Estimates from a network trained on simulations for known or invented materials (not first-principles results)

Task: estimate the ML-r2SCAN result for triclinic PbCoHBP2O9 (P-1, #2).
Answer: optical permittivity ε_opt 3.3

Q: What does ML-HSE06 give for tetragonal KNa4CuO2Se (P4/mmm, #123)?
A: The optical permittivity ε_opt is 3.1.

Q: What does ML-r²SCAN and r²SCAN+rVV10 give for monoclinic TaI4 (C2/m, #12)?
A: The optical permittivity ε_opt is 6.8.

Task: estimate the ML-HSE06 result for orthorhombic Ba2MgP2 (Cmc21, #36).
Answer: optical permittivity ε_opt 7.3

Task: estimate the ML-r²SCAN+U and HSE06 result for monoclinic PbMnGeO4 (C2/m, #12).
Answer: optical permittivity ε_opt 4.1

Task: estimate the ML-r²SCAN+U and HSE06 result for orthorhombic Co2FeSbO6 (Pna21, #33).
Answer: optical permittivity ε_opt 4.5

Task: estimate the ML-r2SCAN result for tetragonal GeAs2 (P43212, #96).
Answer: r2SCAN-calculated ε_inf 14

Task: estimate the ML-r²SCAN and HSE06 result for orthorhombic Li2BeGeS4 (C2221, #20).
Answer: optical permittivity ε_opt 4.4

Task: estimate the ML-HSE06, on the structure from r²SCAN+rVV10 result for hexagonal ordered Sn0.5Ge0.5Se (P63, #173).
Answer: ε_∞ (HSE06) 12

Task: estimate the ML-r²SCAN and r²SCAN+rVV10 result for rhombohedral CdIn4P4Se (R3m, #160).
Answer: optical permittivity ε_opt 9

Q: What does ML-HSE06 give for LiGdMo2O8 (P2/c)?
A: The optical permittivity ε_opt is 4.0.

Q: What does ML-r2SCAN give for orthorhombic Sr2LuMg2BiO8 (Pna21, #33)?
A: The optical permittivity ε_opt is 4.1.

Q: What does ML-r2SCAN give for tetragonal Sr2WS4 (I-42m, #121)?
A: The r2SCAN-calculated ε_inf is 6.1.

Task: estimate the ML-r2SCAN result for triclinic HfAl2W2S10 (P-1, #2).
Answer: r2SCAN-calculated ε_inf 7.9

Q: What does ML-HSE06 give for monoclinic Na2SeO3 (P21/c, #14)?
A: The optical permittivity ε_opt is 2.7.

Q: What does ML-r2SCAN give for orthorhombic Y2ZnGa2O7 (Pnnm, #58)?
A: The r2SCAN-calculated ε_inf is 3.8.